Predictions of a model fitted to DFT.

crystal; symmetry; theory; result
orthorhombic SiS2(110) with a SiO2(110) [I-42d] overlayer, lattice match 2; -; ML-r2SCAN+rVV10 with HSE06 band edges; valence band discontinuity ΔE_v (positive if higher in SiO2) -2.54 eV
(100) CuAg8 surface; P2/c, monoclinic; an ML model of the study of adsorption in HSE06 (starting from r2SCAN's structures); H adsorption energy (HSE06) 0.09 eV